Machine-learning estimates, not calculations

crystal; space group; system; theory; remark; result
monoclinic ordered Hf0.5Zr0.5O2; Pc, no. 7; defect pair of substitutional yttrium on the hafnium site and substitutional titanium on the zirconium site, ordered arrangement of the alloy atoms; ML-estimated HSE06; shallow levels aren't counted; ε(+1/0) − E_v 0.61 eV
c-boron nitride; -; defect pair of substitutional fluorine on the nitrogen site and substitutional carbon on the boron site; surrogate HSE06; shallow levels aren't counted; ε(0/-1) − E_v 4.54 eV
rhombohedral LaAlO3; R-3c; Mg on La's site next to interstitial C; ML-estimated HSE06; shallow levels aren't counted; ε(0/-1) − E_v 3.42 eV
elemental silicon-I; -; defect pair of substitutional palladium and substitutional germanium; surrogate HSE06; shallow levels aren't counted; ε(+1/0) − E_v 0.32 eV
monoclinic hafnium(IV) oxide; -; defect pair of interstitial nickel and substitutional indium on the hafnium site; estimated HSE06; shallow levels aren't counted; ε(+1/0) − E_v 2.51 eV
monoclinic ZrO2; P21/c; La on Zr's site next to O on Zr's site; estimated HSE06; shallow levels aren't counted; ε(-1/-2) − E_v 3.41 eV
4H-carborundum; -; defect pair of substitutional lithium on the carbon site and substitutional boron on the silicon site; ML-predicted HSE06; shallow levels aren't counted; ε(+1/0) − E_v 1.04 eV
α-Al2O3; R-3c; Al on O's site next to W on Al's site; estimated HSE06; shallow levels aren't counted; ε(+1/0) − E_v 4.38 eV
bixbyite In2O3; Ia-3; W on In's site next to interstitial Cu; ML-estimated HSE06; shallow levels aren't counted; ε(+5/+4) − E_v 0.52 eV
beta-trisilicon tetranitride; -; defect pair of interstitial oxygen and substitutional niobium on the silicon site; ML-estimated HSE06; shallow levels aren't counted; ε(-1/-2) − E_v 4.62 eV
wurtzite AlN; P63mc; Ti on Al's site next to interstitial Li; ML-estimated HSE06; shallow levels aren't counted; ε(+2/+1) − E_v 2.8 eV
β-Ga2O3; C2/m; La on Ga's site next to interstitial H; ML-HSE06; shallow levels aren't counted; ε(+2/+1) − E_v 0.3 eV
wurtzite gallium mononitride; -; defect pair of substitutional yttrium on the gallium site and substitutional arsenic on the nitrogen site; estimated HSE06; shallow levels aren't counted; ε(+2/+1) − E_v 0.12 eV
cubic MgO (magnesium monoxide); Fm-3m, no. 225; defect pair of substitutional iron on the magnesium site and substitutional boron on the magnesium site; estimated HSE06; shallow levels aren't counted; ε(0/-1) − E_v 5.57 eV
cubic diamond (carbon); -; defect pair of substitutional antimony and substitutional phosphorus; ML-predicted HSE06; shallow levels aren't counted; ε(+2/+1) − E_v 2.98 eV
tetragonal tin(II) oxide; -; defect pair of substitutional nitrogen on the oxygen site and substitutional arsenic on the oxygen site; ML-predicted HSE06; shallow levels aren't counted; ε(-1/-2) − E_v 0.43 eV
zinc blende gallium(III) antimonide; -; defect pair of a gallium-on-antimony antisite defect and substitutional arsenic on the antimony site; ML-HSE06; shallow levels aren't counted; ε(0/-1) − E_v 0.14 eV
ceria (CeO2); Fm-3m; Mo on Ce's site next to interstitial N; estimated HSE06; shallow levels aren't counted; ε(0/-1) − E_v 3.02 eV
zinc blende gallium monoarsenide; -; defect pair of substitutional tantalum on the gallium site and substitutional manganese on the gallium site; ML-predicted HSE06; shallow levels aren't counted; ε(+1/0) − E_v 0.81 eV
zinc blende gallium monophosphide; -; defect pair of interstitial vanadium and substitutional selenium on the phosphorus site; estimated HSE06; shallow levels aren't counted; ε(+1/0) − E_v 2.01 eV
CaF2; Fm-3m; C on F's site next to Se on F's site; ML-estimated HSE06; shallow levels aren't counted; ε(+4/+2) − E_v 3.97 eV
rutile SnO2; P42/mnm; Mg on Sn's site next to interstitial H; ML-HSE06; shallow levels aren't counted; ε(0/-1) − E_v 0.86 eV
zinc blende Si0.5Ge0.5; -; defect pair of interstitial oxygen and substitutional lutetium on the germanium site, ordered arrangement of the alloy atoms; estimated HSE06; shallow levels aren't counted; ε(0/-1) − E_v 0.46 eV
monoclinic InGaZnO4 (indium gallium zinc oxide); P2/m, no. 10; defect pair of substitutional tungsten on the indium site and substitutional lithium on the indium site, ordered arrangement of the alloy atoms; estimated HSE06; shallow levels aren't counted; ε(+1/0) − E_v 2.75 eV
diamond-cubic germanium; Fd-3m, no. 227; defect pair of interstitial manganese and substitutional nitrogen; estimated HSE06; shallow levels aren't counted; ε(+1/0) − E_v 0.27 eV
2H-moly disulfide; -; defect pair of a sulfur vacancy and substitutional tin on the molybdenum site; surrogate HSE06; shallow levels aren't counted; ε(-1/-2) − E_v 0.77 eV
2H-tungsten(IV) selenide; -; defect pair of interstitial nitrogen and substitutional strontium on the tungsten site; estimated HSE06; shallow levels aren't counted; ε(-1/-2) − E_v 1.41 eV
tetragonal ZrSiO4 (zirconium(IV) silicate); I41/amd, no. 141; defect pair of substitutional scandium on the silicon site and substitutional cadmium on the silicon site; surrogate HSE06; shallow levels aren't counted; ε(-1/-2) − E_v 1.73 eV
zinc-blende ZnSe; F-43m; As on Zn's site next to F on Se's site; estimated HSE06; shallow levels aren't counted; ε(+2/+1) − E_v 1.09 eV
tetragonal strontium titanium trioxide; I4/mcm, no. 140; defect pair of interstitial iron and substitutional zinc on the titanium site; surrogate HSE06; shallow levels aren't counted; ε(0/-1) − E_v 1.8 eV
α-quartz silicon(IV) oxide; P3221, no. 154; defect pair of interstitial iron and substitutional silver on the silicon site; ML-HSE06; shallow levels aren't counted; ε(-1/-2) − E_v 4.47 eV
α-quartz germanium(IV) oxide; -; defect pair of substitutional iron on the germanium site and substitutional calcium on the germanium site; ML-estimated HSE06; shallow levels aren't counted; ε(+1/0) − E_v 1.2 eV